# ML estimates for possibly hypothetical materials (not simulated directly)

ML-DFT-HSE06 gives trigonal Ta₄Ba₅O₁₅ (P3̄c1) a predicted band gap of 4.8 eV.

ML-DFT-r2SCAN gives orthorhombic Al₈SiO₁₄ (Pmc2₁) a static permittivity of 6.1.

an ML model of a dielectric-dependent hybrid + SOC gives a β-AlGaO₃/β-Ga₂O₃ heterostructure, (2̄01) orientation, at the in-plane lattice constant of β-Al₁.₂₅In₀.₅Ga₀.₂₅O₃ (remark: this method failed a lab check) an electron barrier from the first layer into the second of -0.8 eV.

ML-DFT-r2SCAN gives MgF2 (Fm-3m) (remark: without LO-TO splitting) a top optical phonon of 410 cm-1.

ML-r²SCAN with hybrid band edges gives a film of amorphous Hf₀.₆Al₀.₄O₁.₈ on InGaSb₂ (remark: a learned potential made the glass; this method failed a lab check) an electron barrier of 3.1 eV.

ML-DFT-r2SCAN gives orthorhombic Sn₃RuY (Pbcm) a plasma frequency of 2.9 eV.

ML-r²SCAN+U gives tetragonal RhFeTeO₆ (P4₂nm) (remark: without LO-TO splitting) a top optical phonon of 758 cm-1.

ML-DFT-r2SCAN predicts that amorphous SiO2/HfO2 with an oxide layer of 75% Sr and 25% Dy (remark: a learned potential made the glass; this method failed a lab check; the HfO2 is largely crystalline) has a threshold shift of -1.00 V.

ML-r²SCAN+rVV10 gives a film of lithium (110) on vanadium carbide (001) (remark: this method failed a lab check) a work of separation of 2.0 J/m².

ML-DFT-r2SCAN predicts that KVO3 (C2/c) has a mean lattice thermal conductivity with one isotope of each element at 300 K by the Boltzmann equation in r2SCAN of 1.0 W/(m K).

ML-DFT-r2SCAN predicts that tetragonal RbSiTe₂ (P4₂/n) (temp. 300 K) has an isotopically pure lattice thermal conductivity of 0.4 W/(m K).

ML-DFT-HSE06 gives rhombohedral Ta₄Ti₄SrBa₃Na₄O₂₄ (R3m) a predicted band gap of 3.6 eV.

ML-DFT-r2SCAN gives HfPdO4 (I41/a) a mean linear thermal expansion at 300 K of 6 ppm/K.

ML-r²SCAN+rVV10 with HSE06 band edges predicts that a rubidium calcium fluoride (110)/aluminum nitride (101̄0) junction has a valence offset (film less substrate) of -3.9 eV.

ML-DFT-r2SCAN predicts that MgTi(InO3)2 (R-3) (temperature: 300) has a mean lattice thermal conductivity with one isotope of each element at 300 K by the Boltzmann equation in r2SCAN of 7 W/(m K).

ML-r²SCAN+rVV10 with HSE06 band edges predicts that a film of CuAu (101) on zinc aluminate (001) has an electron barrier of 2.8 eV.

ML-r²SCAN+rVV10 with HSE06 band edges gives Cu3Au(111) on HfGeO4(112) (scheelite structure) an electron barrier of 3.1 eV.

ML-DFT-r2SCAN predicts that orthorhombic Al₂AcAs₃O₁₂ (Pbcn) has a predicted band gap of 4.4 eV.

ML-DFT-r2SCAN gives monoclinic W₂Sn₅SrO₁₂ (C2) a static permittivity of 26.

ML-DFT-r2SCAN predicts that the (111) cubic CoFeMnNb surface (F4̄3m) has a work function of 3.9 eV.

ML-r²SCAN+rVV10 with HSE06 band edges gives the ZrMo₂ (110)/GeAsSe (001) contact (remark: this method failed a lab check) an electron barrier of 1.3 eV.

ML-DFT-r2SCAN gives tetragonal HgCd₂Zn₉Se₁₂ (I4̄2m) (temperature: 300) a mean lattice thermal conductivity with one isotope of each element at 300 K by the Boltzmann equation in r2SCAN of 3 W/(m K).

ML-r²SCAN+rVV10 with HSE06 band edges predicts that a TbNiSb (110)/Ca₃AsN (001) junction, fit 2 (remark: 4f levels left out) has a valence offset (film less substrate) of 0.3 eV.

ML-r²SCAN+rVV10 predicts that melt-quenched amorphous Y₀.₅₂Sr₀.₃₃Hf₀.₁₅O₁.₄₁ (remark: a learned potential made the glass) has a formation energy of -3.6 eV/atom.

ML-r²SCAN+rVV10 predicts that a film of niobium diboride (101̄1) on zinc gallate (100) (remark: this method failed a lab check) has a work of separation of 2.1 J/m².

ML-DFT-HSE06 gives Ba6Ca2MgSe3O18 (I-4) an electronic permittivity of 3.4.

ML-r²SCAN+U and HSE06 predicts that orthorhombic Ni₄As₂O₉ (Pbcn) has a static permittivity of 9.

ML-r²SCAN+rVV10 gives bilayer VNi2Te2 (remark: this method failed a lab check) a work of separation of 0.38 J/m².

an ML model of a learned potential predicts that melt-quenched amorphous Sb₀.₃₂As₀.₂₆Te₀.₂₆Se₀.₁₁Ge₀.₀₅ has a density of 5.6 g/cm³.

ML-r²SCAN+D3 gives melt-quenched amorphous Te₀.₅₃Ge₀.₃₂Sb₀.₁₅ (remark: a learned potential made the glass) a predicted gap without tail states of 0.9 eV.

ML-r²SCAN+rVV10 predicts that bilayer DyCl3 (remark: this method failed a lab check) has a work of separation of 0.22 J/m².

ML-DFT-HSE06 gives Al on the C site (Al_C) in cubic Al₂Mg₃C₃O₁₂ (Ia3̄d) (remark: further charges may be stable) a transition level above valence band (+1/0) of 0.9 eV.